Learned estimates of DFT results for possibly hypothetical materials (not first-principles results)

an ML model of the study of a defect (r²SCAN+rVV10, against HSE06's band edges) run on BeSnN2 [Pna21, orthorhombic], aluminum incorporated on the tin sublattice (remark: further charges may be stable) finished: defect formation energy (DFE) with EF at the center of the band gap, under defect-favoring growth conditions = 0.6 eV